Machine-learning estimates, not calculations

formula	symmetry	case	method	remark	result
monoclinic HfO₂	#14	aluminum–copper complex (Al_Hf–Cuᵢ)	surrogate DFT-HSE06	-	binding energy (positive if they attract) (Fermi level at the host's own trapped hole's level) 0.65 eV
2H-WS₂	#194	niobium–niobium complex (Nb_W–Nb_W)	estimated DFT-HSE06	-	binding energy (positive if they attract) (Nb_W(-1) + Nb_W(-1) → Nb_W–Nb_W(-2)) -0.63 eV
wurtzite ZnO	-	arsenic–lithium complex (As_Zn–Liᵢ)	ML-predicted DFT-HSE06	shallow levels aren't counted	transition level above valence band (+4/+3) 0.81 eV
orthorhombic Si₂N₂O	-	diffusion of interstitial selenium, doubly negative	estimated DFT-r2SCAN	-	migration barrier 0.87 eV
zinc-blende GaAs	-	sulfur–carbon complex (S_As–Cᵢ)	estimated DFT-HSE06	-	binding energy (positive if they attract) (Fermi level at the valence band's top) 0.13 eV
tetragonal ZrO₂	-	diffusion of interstitial arsenic, net charge +5	ML-estimated DFT-r2SCAN	-	migration barrier 2.62 eV
alpha-quartz GeO₂	#152	sulfur–tin complex (S_O–Sn_Ge)	ML-DFT-HSE06	shallow levels aren't counted	transition level above valence band (+4/+3) 0.41 eV
low quartz (SiO₂)	-	zinc–carbon complex (Zn_Si–Cᵢ)	ML-DFT-HSE06	-	binding energy (positive if they attract) (Fermi level at mid-gap) 2.92 eV